A fitted model's guesses for real and hypothetical materials.

| crystal | space group | functional | result |
|---|---|---|---|
| GaCdFrF6 | Imma | ML-r2SCAN meta-GGA | hole mass 2.9 m_e |
| Cu2Fe2CrK2F15 | R-3m | ML-r2SCAN+U | hole mass 7 m_e |
| Ge30H30N2O16Y2 | P-1 | ML-r2SCAN+rVV10 | hole mass 3 m_e |
| YCaAsTe | R3m | ML-r2SCAN+rVV10 | hole mass 0.5 m_e |
| RuCoBaF7 | Cc | ML-r2SCAN meta-GGA | hole mass 28 m_e |
| C6H6N2O3 | P-1 | ML-r2SCAN+rVV10 | hole mass 7 m_e |
| CrAl3Hg2S8 | R-3m | ML-r2SCAN meta-GGA | hole mass 1.3 m_e |
| Ba3SrNi2O7 | P2 | ML-r2SCAN+U | hole mass 5 m_e |
| Rb3BiP2O8 | P-3m1 | ML-r2SCAN meta-GGA | hole mass 2.7 m_e |
| nickel(II) molybdate | I212121 | ML-r2SCAN+U+rVV10 | mean hole mass 4 mₑ |
| GaRb3S3 | P21/c | ML-r2SCAN+rVV10 | hole mass 10 m_e |
| CeLi8O6 | R-3 | ML-r2SCAN meta-GGA | hole mass 3 m_e |
| GaScI4 | C2/m | ML-r2SCAN+rVV10 | hole mass 0.5 m_e |
| Cs3CaAg2S7C7N7 | I-42m | ML-r2SCAN meta-GGA | hole mass 7 m_e |
| Ag6ZnTl3K4Br18F3 | R3 | ML-r2SCAN meta-GGA | hole mass 1.6 m_e |
| Cu2SiTe2S | Cmc21 | ML-r2SCAN meta-GGA | hole mass 0.6 m_e |